PtZn–SiGe(110) interface by ML-r²SCAN with HSE06 band edges (remark: this method failed a lab check) -> electron barrier 0.75 eV
Hf6FeAs6S2 in I4/mmm by ML-r2SCAN -> phonon-limited resistivity at 300 K 43.4 μΩ cm
amorphous BaO–HfO2 (72 mol% BaO, 28 mol% HfO2) by ML-r2SCAN (remark: a learned potential made the glass) -> static dielectric constant 16.3
Cs2CaH4 in I4/mmm by ML-r2SCAN -> static dielectric constant 8.3
LiNiAcF6 in R-3 by ML-r²SCAN+U -> predicted band gap 5.43 eV
tetragonal Ba2HfS4(001) on top of tetragonal ZnP2(001) by ML-r²SCAN+rVV10 with HSE06 band edges -> valence offset (film less substrate) -0.89 eV
LuHgZn2As3(01-12) in #166 by ML-r2SCAN -> work function 4.61 eV
La3Ta6Tc4B2N3 in #139 by ML-r2SCAN -> phonon-limited resistivity at 300 K 39.9 μΩ cm
NaCa2InO4 in #123 by ML-r2SCAN -> bulk modulus 115 GPa
β-Al1.25In0.25Ga0.5O3/β-Al0.25In0.5Ga1.25O3 heterostructure, pseudomorphic on β-Ga2O3(010) by an ML model of a dielectric-dependent hybrid + spin-orbit coupling (remark: this method failed a lab check) -> hole barrier from the first layer into the second -0.28 eV
Mg2FeZn in #99 by ML-r2SCAN -> predicted band gap 0.00 eV
WMoS4 in #187, antimony-on-tungsten substitution, in the growth that favours it most by ML-r²SCAN+rVV10 with HSE06 band edges (remark: further charges may be stable) -> formation energy with Fermi level in mid gap 3.08 eV
Cmme Pb2OClF(001) on I4122 CdAs2(110) by ML-r²SCAN+rVV10 with HSE06 band edges -> valence offset (film less substrate) -2.35 eV
BaYS2F in #4 by ML-r²SCAN and r²SCAN+rVV10 -> static dielectric constant 14.1
CaWO4 (calcium wolframate) in #13, (010) surface plane by ML-r²SCAN+U -> ionization energy 7.67 eV
a-HfO2/Ni3Nb interface by ML-r2SCAN (remark: a learned potential made the glass) -> unrelaxed work of separation 2.35 J/m²
YAlS3(100) in #62 by ML-r²SCAN+rVV10 -> surface energy 0.87 J/m2
hexagonal Zr5Al3C(10-10)/cubic MgO(100) Schottky contact by ML-r²SCAN+rVV10 with HSE06 band edges (remark: this method failed a lab check) -> electron barrier 2.71 eV
K2Be5Pt2S6 in P21/m, temperature: 300 by ML-r2SCAN -> mean lattice thermal conductivity with one isotope of each element at 300 K by the Boltzmann equation in r2SCAN 2.20 W/(m K)
TiVBa in P4/nmm by ML-r2SCAN -> shear modulus 12.1 GPa
tarbuttite (zinc hydroxide phosphate), P_Zn + Zn_P antisite pair, charge: 0 by ML-r2SCAN -> energy to exchange two nearby atoms 4.85 eV
a-SiO2/AlSb interface by ML-r2SCAN (remark: a learned potential made the glass) -> unrelaxed work of separation 0.77 J/m²
a-Al2O3/largely disordered LuIn interface, with 4.5 interfacial O atoms per nm² by ML-r2SCAN (remark: a learned potential made the glass) -> unrelaxed work of separation 3.63 J/m²
ZnAl2O4 (zinc aluminate) in #62, vacancy-mediated oxygen self-diffusion, ion charge: -2, path: the easiest by ML-HSE06 on a learned potential's paths -> migration barrier 1.07 eV
GaAl3O6(210) in #141 by ML-r2SCAN -> surface energy 1.75 J/m2
Sr2CaSiWO8 in Pmmn by ML-r²SCAN+U -> mean electron effective mass 2.24 m_e
Bi2Fe2O5 in #86 by ML-HSE06 -> electronic permittivity 5.80
amorphous Si55Al33Zr12 oxynitride with 36% N by ML-r²SCAN+rVV10 (remark: a learned potential made the glass) -> Young's modulus 148 GPa
Sc2CrMn3 in #166 by ML-r2SCAN -> bulk modulus 63 GPa
C28H36N2 in #2 by ML-r²SCAN+rVV10 -> hole mass 7.4 m_e
ZnCdSe (Zn content 25%)/GaAsSb (Sb content 37.5%) heterostructure, pseudomorphic on InP(001) by ML-HSE06 + spin-orbit coupling (remark: this method failed a lab check) -> hole barrier from the first layer into the second -1.15 eV
NaTaO3(001) covered by Ir(001) by ML-r²SCAN+rVV10 with HSE06 band edges -> electron barrier 0.83 eV